compound, symmetry, system, functional, remark, result
Li10Se4S, R-3m, -, ML-r2SCAN meta-GGA, -, hole mass 1.12 m0
amorphous Si59Li27Y14 oxide, -, -, ML-r2SCAN+rVV10, a learned potential made the glass, material density 2.82 g/cc
Pnma MgB4(001) covered by P-6m2 WC(10-10), -, -, ML-r2SCAN+rVV10 with HSE06 band edges, this method failed a lab check, barrier height ΦBn 0.72 eV
a-Si0.93Al0.07OxNy (N/(N+O) = 0.05), -, -, an ML model of a learned potential, -, mass density ρm 2.27 g/cc
Ir(110)–1L HfSe2 interface, -, -, ML-r2SCAN+rVV10, -, unrelaxed work of separation W_sep 1.63 J/m²
Co2OsRh intermetallic, P4/mmm, -, ML-r2SCAN meta-GGA, -, ħω_p 5.03 eV
zinc ruthenium tin oxide ZnRu2SnO6, R3, -, ML-r2SCAN+U, -, hole mass 3.6 m0
a-Sr0.6Hf0.4O1.4 on GaN, -, -, ML-r2SCAN with hybrid band edges, a learned potential made the glass; this method failed a lab check, Ec(Sr0.6Hf0.4O1.4) - Ec(GaN) 1.70 eV
indium fluoride InF3, R-3c, "(10-14) slab, from the bulk band edges", ML-r2SCAN meta-GGA, -, E_vac − E_VBM 11.19 eV
chromium nickel fluoride Cr3Ni2F10, Pbcn, evaluated at temperature T = 300 K, ML-r2SCAN+U, -, kL (no isotope scattering) 3.3 W/(m·K)
Ni in Ru at 600 K, -, -, ML-r2SCAN meta-GGA, -, Gibbs energy of GB segregation -0.38 eV
calcium protactinium tantalum nitride Ca6PaTa2N9, Cc, (010) slab, ML-r2SCAN meta-GGA, -, surface energy σ 1.38 J/m²
bcc W, -, Cu at infinite dilution, ML-r2SCAN meta-GGA, -, enthalpy of solution from the pure element 1.63 eV
CuPd(110) coating on Ti-ended 211 MAX-structured Ti2AlN(0001), -, -, ML-r2SCAN+rVV10, this method failed a lab check, W_sep 5.04 J/m²
a-Si0.53P0.33Al0.14O2.095, -, -, ML-r2SCAN+rVV10, a learned potential made the glass, material density 2.33 g/cc
TbZr3Ir2 intermetallic, Pmc2_1, -, ML-r2SCAN meta-GGA, -, bulk resistivity at room temperature 95 μΩ·cm
"Ca0.5Pb0.5Zr0.25Ti0.75O3/LaScO3 interface, pseudomorphic on La0.5Y0.5ScO3(001)", -, -, an ML model of a dielectric-dependent hybrid + SOC, this method failed a lab check, Ec(LaScO3) - Ec(Ca0.5Pb0.5Zr0.25Ti0.75O3) 2.56 eV
magnesium tin carbide Mg2SnC2, P-3m1, "(01-13) slab, from the bulk band edges", ML-HSE06 hybrid DFT, -, E_vac − E_VBM 4.24 eV
NaBi4O6Br, P-3, -, ML-HSE06 hybrid DFT, -, ε_inf 4.54
a-Sb59Te41, -, -, an ML model of a learned potential, -, mass density ρm 6.09 g/cc
BPO4, I-4, "Si on B's site, in the growth that favours it most", ML-r2SCAN with HSE06 band edges, further charges may be stable, defect formation energy at mid-gap 1.13 eV
1T-TaSe2–1L GeS interface, -, -, ML-r2SCAN+rVV10, -, unrelaxed work of separation W_sep 0.32 J/m²
ZnSiO3, P6_3/mmc, -, ML-r2SCAN meta-GGA, without LO-TO splitting, highest-frequency Γ mode without LO–TO splitting 923 cm⁻¹
strontium lithium zirconium nitride Sr8Li2Zr3N10, P1, -, ML-r2SCAN+rVV10, -, enthalpy of formation -1.20 eV atom⁻¹